ML estimates for possibly hypothetical materials (not simulated directly)

Calculations on cubic C(110)/Cu2ZnGeS4(001) with ML-r²SCAN+rVV10 with HSE06 band edges yield a valence offset (film less substrate) of -1.3 eV.
With ML-r2SCAN meta-GGA, we obtain for the (021) surface of Zr5Ge4 in Pnma a surface energy of 1.8 J/m2.
With ML-DD-RSH-CAM, we obtain for the W_Ta defect in silver tantalate in R-3c (remark: further charges may be stable) a transition level above valence band (+1/0) of 3.2 eV.
Calculations on amorphous Ga55Hf45 oxynitride with 6% N with ML-r²SCAN+rVV10 (remark: a learned potential made the glass) yield a Young's modulus of 130 GPa.
Calculations on the (10-1) surface of WIn3Zn8Sb12 (tungsten indium zinc antimonide) in P1 with ML-r²SCAN+rVV10 yield a surface energy of 0.6 J/m2.
Calculations on the (112) surface of NbMo2Si (niobium molybdenum silicide) in P42/mmc with ML-r2SCAN meta-GGA yield a work function of 4.0 eV.
With ML-DFT (PBEsol), we obtain for Hf4PTe5 in C2/m a resistivity at 300 K of 82 μΩ cm.
With ML-r²SCAN+rVV10 with HSE06 band edges, we obtain for a film of Ag(001) on zinc blende-structured BN(110) an electron barrier of 2.0 eV.
Calculations on I-42d CuAlTe2(001) on P21 Te2O5(100) with ML-r²SCAN+rVV10 with HSE06 band edges yield a valence offset (film less substrate) of 2.4 eV.
With ML-r2SCAN meta-GGA, we obtain for La5AgTe4 (lanthanum silver telluride) in I4/m a predicted band gap of 0.0 eV.
Calculations on Na5La5Fe3Ni2 intermetallic in P-42m with ML-HSE06 with spin-orbit coupling yield a predicted band gap of 0.0 eV.
Calculations on a film of Cr(110) on Pb-terminated PbTiO3(100) with ML-r²SCAN+rVV10 with HSE06 band edges yield an electron barrier of 0.6 eV.
Calculations on Li18La4Os5O28 (lithium lanthanum osmium oxide) in R-3 with ML-r2SCAN meta-GGA yield an electron effective mass of 12 m_e.
With ML-r²SCAN+rVV10 with HSE06 band edges, we obtain for a film of TiN(001) on Nb2O5(111) an electron barrier of 0.4 eV.
Calculations on Ra2LaNbO6 (radium lanthanum niobium oxide) in I4/m (evaluated at temperature T = 300 K) with ML-r2SCAN meta-GGA yield an isotopically pure lattice thermal conductivity of 1.2 W/(m K).
Calculations on NbMgGa2 intermetallic in I-4m2 with ML-r2SCAN meta-GGA yield a formation energy of -0.3 eV/atom.
With ML-r²SCAN+rVV10, we obtain for non-crystalline Ga14As34S52 (remark: a learned potential made the glass) a formation energy of -0.2 eV/atom.
With ML-r²SCAN+rVV10 with HSE06 band edges, we obtain for MgAs4(100)/trigonal La2O3(0001) a valence offset (film less substrate) of 2.2 eV.
Calculations on β-Zn2SeO3Cl2 with ML-r²SCAN+rVV10 yield a formation energy of -1.3 eV/atom.
With ML-r²SCAN+rVV10, we obtain for Sr3Cu4As4 (strontium copper arsenide) in Immm a plasma frequency of 2.5 eV.
With ML-r²SCAN with HSE06 band edges, we obtain for a Fe/c-BN(001) Schottky junction (remark: this method failed a lab check) an electron barrier of 3.3 eV.
With ML-r2SCAN meta-GGA, we obtain for the neutral V_O defect in Al32O47 (aluminum oxide) in C2 (O-rich) a formation energy of 5.9 eV.
Calculations on Pu2Ir2Zn intermetallic in Immm with ML-r2SCAN meta-GGA yield a predicted band gap of 0.0 eV.
Calculations on Hf3CrGa3Ge3Ir6 in P-1 with ML-r²SCAN+rVV10 yield a predicted band gap of 0.0 eV.